an ML model of a dielectric-dependent hybrid+SOC predicts that the β-Ga0.75Al1.25O3/β-Ga0.5Al1.5O3 heterojunction, pseudomorphic on β-Ga2O3(001) (remark: this method failed a lab check) has a hole barrier from the first layer into the second of 0.09 eV.
an ML model of a dielectric-dependent hybrid+SOC predicts that the β-AlGaO3/β-Ga2O3 heterojunction, pseudomorphic on β-Al0.25Ga1.75O3(001) (remark: this method failed a lab check) has a hole barrier from the first layer into the second of -0.10 eV.
an ML model of a dielectric-dependent hybrid+SOC predicts that the PbSnO3/BaTi0.75Hf0.25O3 heterojunction, pseudomorphic on PbSnO3(001) (remark: this method failed a lab check) has a hole barrier from the first layer into the second of 0.51 eV.
an ML model of a dielectric-dependent hybrid+SOC predicts that the SrZrO3/KTaO3 heterojunction, pseudomorphic on Ba0.5Sr0.5TiO3(001) (remark: this method failed a lab check) has a hole barrier from the first layer into the second of -0.20 eV.
an ML model of a dielectric-dependent hybrid+SOC predicts that the NaTaO3/PbGe0.25Ti0.75O3 heterojunction, pseudomorphic on KTa0.25Nb0.75O3(001) (remark: this method failed a lab check) has a hole barrier from the first layer into the second of -1.16 eV.
an ML model of a dielectric-dependent hybrid+SOC gives Ba0.5Pb0.5SnO3/Ba0.5Sr0.5ZrO3 on KTa0.75Nb0.25O3(001) (remark: this method failed a lab check) a hole barrier from the first layer into the second of 0.50 eV.
an ML model of a dielectric-dependent hybrid+SOC gives the β-In0.5Al0.5GaO3/β-In0.25Al0.75GaO3 heterojunction, pseudomorphic on β-Al0.5Ga1.5O3(010) (remark: this method failed a lab check) a hole barrier from the first layer into the second of 0.22 eV.
an ML model of a dielectric-dependent hybrid+SOC gives the Pb0.5Ca0.5GeO3/Na0.5K0.5NbO3 heterojunction, pseudomorphic on SrTiO3(001) (remark: this method failed a lab check) a hole barrier from the first layer into the second of 0.99 eV.
an ML model of a dielectric-dependent hybrid+SOC predicts that the Ba0.5Sr0.5Zr0.25Ti0.75O3/KTaO3 heterojunction, pseudomorphic on SrTiO3(001) (remark: this method failed a lab check) has a hole barrier from the first layer into the second of 0.34 eV.
an ML model of a dielectric-dependent hybrid+SOC predicts that the BaTiO3/NaSb0.25Nb0.75O3 heterojunction, pseudomorphic on SrTiO3(001) (remark: this method failed a lab check) has a hole barrier from the first layer into the second of 0.65 eV.
an ML model of a dielectric-dependent hybrid+SOC gives the β-Al0.5In0.25Ga1.25O3/β-In0.25Al0.75GaO3 heterojunction, pseudomorphic on β-Al0.25Ga1.75O3(010) (remark: this method failed a lab check) a hole barrier from the first layer into the second of 0.08 eV.
an ML model of a dielectric-dependent hybrid+SOC predicts that the Ca0.5Ba0.5TiO3/AgTaO3 heterojunction, pseudomorphic on YbGaO3(001) (remark: this method failed a lab check) has a hole barrier from the first layer into the second of -0.39 eV.
an ML model of a dielectric-dependent hybrid+SOC predicts that the β-Ga1.25Al0.75O3/β-In0.5Al0.5GaO3 heterojunction, pseudomorphic on β-Al1.5In0.5O3(010) (remark: this method failed a lab check) has a hole barrier from the first layer into the second of -0.20 eV.
an ML model of a dielectric-dependent hybrid+SOC gives the SrZrO3/PbSnO3 heterojunction, pseudomorphic on KTaO3(001) (remark: this method failed a lab check) a hole barrier from the first layer into the second of -0.95 eV.
an ML model of a dielectric-dependent hybrid+SOC gives the Ba0.5Pb0.5Ti0.5Ge0.5O3/KNbO3 heterojunction, pseudomorphic on KTa0.25Nb0.75O3(001) (remark: this method failed a lab check) a hole barrier from the first layer into the second of 0.57 eV.
an ML model of a dielectric-dependent hybrid+SOC predicts that β-AlIn0.25Ga0.75O3/β-Ga2O3 on β-Al0.5Ga1.5O3(−201) (remark: this method failed a lab check) has a hole barrier from the first layer into the second of -0.02 eV.